Estimated by a model fitted to DFT

compound	functional	remark	result
tetragonal Ta2Se (001) on stannite silver zinc tin sulfide (001)	ML-predicted r2SCAN+rVV10	this method failed a lab check: work of separation	work of separation (WoS) 0.4 J/m²
P21/m TaS3(10-2) on F-43m InSb(100)	ML-predicted r2SCAN+rVV10	this method failed a lab check: work of separation	work of separation (WoS) 0.4 J/m²
tetragonal titanium hydride (101) on C15 YRh2 (111)	ML-predicted r2SCAN+rVV10	-	work of separation (WoS) 2.4 J/m²
orthorhombic iridium monosilicide (011) on orthorhombic hafnium monosilicide (001)	ML-predicted r2SCAN+rVV10	-	work of separation (WoS) 2.8 J/m²
hexagonal SrPd5 (11-21) on rhombohedral RbLaSe2 (0001)	ML-predicted r2SCAN+rVV10	this method failed a lab check: work of separation	work of separation (WoS) 0.5 J/m²
Cmcm NiB(111) on Pnma Ca2Si(001)	ML-predicted r2SCAN+rVV10	this method failed a lab check: work of separation	work of separation (WoS) 2 J/m²
trigonal IrGe4 (10-10) on tetragonal silver pertechnetate (101)	ML-predicted r2SCAN+rVV10	this method failed a lab check: work of separation	work of separation (WoS) 0.9 J/m²
cubic actinium dihydride (111) on orthorhombic Pd2B (010)	ML-predicted r2SCAN+rVV10	-	work of separation (WoS) 2.2 J/m²
Pm-3m YbIn(100) on P4/nmm NdOCl(001)	ML-predicted r2SCAN+rVV10	this method failed a lab check: work of separation	work of separation (WoS) 0.7 J/m²
trigonal Ti6O (10-10) on orthorhombic dicalcium silicide (001)	ML-predicted r2SCAN+rVV10	this method failed a lab check: work of separation	work of separation (WoS) 1.9 J/m²
hexagonal palladium monotelluride (0001) on trigonal SrMg2Sb2 (0001)	ML-predicted r2SCAN+rVV10	this method failed a lab check: work of separation	work of separation (WoS) 1.7 J/m²
CuAu (101) on a titanium dioxide (001) (anatase structure) substrate	ML-predicted r2SCAN+rVV10	this method failed a lab check: a work of adhesion's change between two substrates	interfacial cleavage energy 0.9 J/m²
R-3m Sb(01-15) on Pm-3m AuZn(100)	ML-predicted r2SCAN+rVV10	-	work of separation (WoS) 1.2 J/m²
Fm-3m LaMg3(111) on P6/mmm TiB2(0001)	ML-predicted r2SCAN+rVV10	-	work of separation (WoS) 4.1 J/m²
Fm-3m PaN(100) on Pbcn W2C(111)	ML-predicted r2SCAN+rVV10	-	work of separation (WoS) 3.5 J/m²
P63/mmc Cd(0001) on Ima2 Ca2Al2O5(010)	ML-predicted r2SCAN+rVV10	this method failed a lab check: work of separation	work of separation (WoS) 0.7 J/m²